Learned estimates of DFT results for known or invented materials:

formula  functional  remark  work of separation [J/m²]
Sr (111) on a SrO-terminated SrTiO3 (001) substrate  ML-r²SCAN+rVV10  this method failed a lab check  1.0
Mo(110) on SnO2(110) (rutile structure)  ML-r²SCAN+rVV10  this method failed a lab check  2.6
Cu (001) on an α-silicon nitride-type Si3N4 (10−10) substrate  ML-r²SCAN+rVV10  this method failed a lab check  2.1
CuAu (101) on a LiNbO3 (11−20) substrate  ML-r²SCAN+rVV10  this method failed a lab check  0.8
Cd(0001) on CoSi2(111) (fluorite structure)  ML-r²SCAN+rVV10  this method failed a lab check  1.6
Ca(001) on Hf-ended SrHfO3(101) (orthorhombic perovskite structure)  ML-r²SCAN+rVV10  this method failed a lab check  1.3
Pb (111) on a LaAlO3 (10−14) substrate  ML-r²SCAN+rVV10  this method failed a lab check  0.5
RuAl (110) on a TiN (110) substrate  ML-r²SCAN+rVV10  this method failed a lab check  3.5